Learned estimates of DFT results for real and hypothetical materials (not first-principles results)

| Crystal | Method | Remark | Valence offset (film less substrate) [eV] |
|---|---|---|---|
| R-3m RbLaSe2(10-14) on R-3m CaCN2(01-12) | ML-r2SCAN+rVV10 with HSE06 band edges | - | 0.7 |
| Fd-3m Ge(100) on Ia-3 Ho2O3(110) | ML-r2SCAN+rVV10 with HSE06 band edges | 4f levels left out | 3.7 |
| trigonal BaMg2As2 (0001)/cubic Si (111) interface, fit 3 | ML-r2SCAN+rVV10 with HSE06 band edges | - | -0.5 |
| rhombohedral CaCO3 (21-34)/anosovite-type Ta3N5 (001) interface, fit 2 | ML-r2SCAN+rVV10 with HSE06 band edges | - | -2.2 |
| Cmc21 Si2N2O(100) on I-43m Ca4Al6O13(100) | ML-r2SCAN+rVV10 with HSE06 band edges | - | -1.0 |
| C2/c Y2GeO5(110) on Pnma SrCaSi(101), fit 3 | ML-r2SCAN+rVV10 with HSE06 band edges | - | -4.4 |
| cubic C (111)/cubic CaSe (100) interface | ML-r2SCAN+rVV10 with HSE06 band edges | - | 0.3 |
| tetragonal Ba2CaWO6 (112)/tetragonal Ca2ZnN2 (001) interface | ML-r2SCAN+rVV10 with HSE06 band edges | - | -3.2 |
| orthorhombic Rb2P3 (111)/monoclinic Li3TaO4 (001) interface | ML-r2SCAN+rVV10 with HSE06 band edges | - | 4.0 |
| cubic CoO (100)/tetragonal PbF4 (001) interface | ML-r2SCAN+rVV10 with HSE06 band edges | - | 2.7 |
| half-Heusler YNiSb (110)/monoclinic Ga2Se3 (010) interface | ML-r2SCAN+rVV10 with HSE06 band edges | - | 1.1 |
| half-Heusler HoNiSb (110)/hexagonal ZnO (10-10) interface | ML-r2SCAN+rVV10 with HSE06 band edges | 4f levels left out | 2.6 |
| hexagonal BaAgP (10-10)/SnSe (100) [Pnma] interface | ML-r2SCAN+rVV10 with HSE06 band edges | - | 0.8 |
| tetragonal ZnSiAs2 (101)/tetragonal CdZnTe2 (100) [zincblende (110)] interface | ML-r2SCAN+rVV10 with HSE06 band edges | - | 0.2 |
| I4/mmm Ca4As2O(101) on P-3m1 Pr2O2Se(0001) | ML-r2SCAN+rVV10 with HSE06 band edges | 4f levels left out | 1.3 |
| orthorhombic AlGaN2 (100) [wurtzite (11-20)]/cubic CdTe (110) interface | ML-r2SCAN+rVV10 with HSE06 band edges | - | -1.3 |
| trigonal Li2ZrF6 (10-10)/LaAs (100) [Fm-3m] interface | ML-r2SCAN+rVV10 with HSE06 band edges | - | -7.2 |
| rhombohedral SrCN2 (11-20)/cubic CsPbCl3 (100) interface | ML-r2SCAN+rVV10 with HSE06 band edges | - | -0.9 |
| tetragonal ZnGeAs2 (110)/TiO2 (112) [I41/amd] interface | ML-r2SCAN+rVV10 with HSE06 band edges | - | 3.2 |
| trigonal CaMg2N2 (0001)/SiC (100) [F-43m] interface, fit 2 | ML-r2SCAN+rVV10 with HSE06 band edges | - | -0.2 |
| α-GaGeTe (0001)/orthorhombic NaAlF4 (010) interface | ML-r2SCAN+rVV10 with HSE06 band edges | - | 5.1 |
| R-3m Ba3Nb2O8(01-15) on R3m MoS2(0001) | ML-r2SCAN+rVV10 with HSE06 band edges | - | -1.8 |
| monoclinic As2Te3 (001)/orthorhombic ZnSiN2 (100) interface | ML-r2SCAN+rVV10 with HSE06 band edges | - | 1.8 |
| P-3m1 PtS2(0001) on Fm-3m PbS(111) | ML-r2SCAN+rVV10 with HSE06 band edges | - | -0.9 |
| antifluorite K2Te (111)/cubic BaSnO3 (110) interface, fit 2 | ML-r2SCAN+rVV10 with HSE06 band edges | - | 2.5 |
| trigonal Cs2PtC2 (10-10)/tetragonal SnO2 (101) interface | ML-r2SCAN+rVV10 with HSE06 band edges | - | 3.2 |
| cubic MgSe (100)/cubic GaAs (100) interface | ML-r2SCAN+rVV10 with HSE06 band edges | - | -1.5 |
| monoclinic Te2O5 (001)/trigonal CaZn2P2 (0001) interface | ML-r2SCAN+rVV10 with HSE06 band edges | - | -3.0 |
| rhombohedral LaAlO3 (10-14)/monoclinic Ta2O5 (111) interface | ML-r2SCAN+rVV10 with HSE06 band edges | - | 0.1 |
| hexagonal Ba4Ta2O9 (0001)/orthorhombic BiNbO4 (100) interface | ML-r2SCAN+rVV10 with HSE06 band edges | - | 0.6 |
| P42/mnm CoF2(110) on C2/c Ba2ZnO3(001) | ML-r2SCAN+rVV10 with HSE06 band edges | - | -0.4 |
| tetragonal NbO2 (101)/cubic GaP (110) interface | ML-r2SCAN+rVV10 with HSE06 band edges | - | -0.1 |